Estimates from a network trained on simulations (not calculations):

Q: What does ML-r²SCAN give for a Zr3Ga gate electrode on a-ZrO2 (remark: a learned potential made the glass; this method failed a lab check)?
A: The effective work function (EWF) is 3.70 eV.

Q: What does ML-r2SCAN+rVV10 with HSE06 band edges give for monolayer MoSSe (Se side down) supported on PdBi2 (remark: this method failed a lab check)?
A: The E_c − E_F at the interface is 0.51 eV.

Q: What does ML-r2SCAN+rVV10 with HSE06 band edges give for Ir2P(110) on top of SrBi2O4(100) (remark: this method failed a lab check)?
A: The E_c − E_F at the interface is 1.20 eV.

Task: estimate the ML-r²SCAN result for CuZnH4 (110) [No. 15] (from the bulk band edges).
Answer: ionisation energy 5.63 eV

Q: What does ML-r²SCAN give for the SiGe(001)–Pd2Ge interface?
A: The energy per unit interface area is 0.73 J/m².

Task: estimate the ML-r²SCAN result for Ti3Hf (011) [No. 71].
Answer: surface energy σ 2.04 J/m²

Task: estimate the ML-r²SCAN result for the dilute limit of La doping in molybdenum (Mo) [No. 229].
Answer: solution energy E_sol (elemental solute reference) 3.39 eV

Task: estimate the ML-r2SCAN+rVV10 with HSE06 band edges result for InGaP2(112) [zincblende (110)] on NaBr(100).
Answer: valence band offset E_v(InGaP2) − E_v(NaBr) 2.06 eV

Q: What does ML-r2SCAN+rVV10 with HSE06 band edges give for P6/mmm TaB2(0001) on Pm-3m CsHgF3(100) (remark: this method failed a lab check)?
A: The E_c − E_F at the interface is -0.15 eV.

Q: What does ML-r²SCAN give for the (021) surface of Ta2Zn2In [Cmmm]?
A: The surface energy σ is 1.83 J/m².

Task: estimate the ML-r²SCAN result for PtBi on AlGaN2(0001).
Answer: energy per unit interface area 1.49 J/m²

Q: What does ML-r2SCAN+rVV10 give for Cs3PO3S [P21/m]?
A: The effective mass of a hole (m*_h) is 9.3 m_0.